Task: estimate the ML-r²SCAN+rVV10 with HSE06 band edges result for Ce(111) on YF3(010) (β-YF3 structure).
Answer: electron barrier 2.63 eV

Q: What does ML-r²SCAN+rVV10 with HSE06 band edges give for a vanadium substitutional on Cd in Cd3BeSe4 (No. 215) (remark: further charges may be stable)?
A: The transition level above valence band (+1/0) is 1.40 eV.

Q: What does ML-DFT-HSE06 give for NaZr2(VO4)3 (No. 167)?
A: The electronic permittivity is 3.49.

Q: What does an ML model of a dielectric-dependent hybrid + spin-orbit coupling give for the interface of SrZr0.75Sn0.25O3 with PbSnO3, strained to SrTiO3 (001) (remark: this method failed a lab check)?
A: The electron barrier from the first layer into the second is -2.19 eV.